Estimates, from a fitted model

# ML-estimated volume per atom [Å³]
ZnTl2O3F = 14.4
ZrGe3Si2N2O9 = 13.5
Nd2Be2GeO7 = 11.7
Mn2Ti4O (Fd-3m, cubic) = 13.5
AlB3Cl3H8P = 14.4
GaLiTe2O6 (I-42d, tetragonal) = 13.8
AlInZnTe4 = 32
TlC4O2F2H3S = 12.8
Sc2PHO3F2 = 12.9
Re2CaSi3H2O15 = 12.8
Sc2BaS4 = 23
HgRbSiS3 = 27
Zr6RbBSe14 = 26
AgNb3 = 17.8
BiDySBr4 = 31
Pd3HgCsO3N3 = 17.8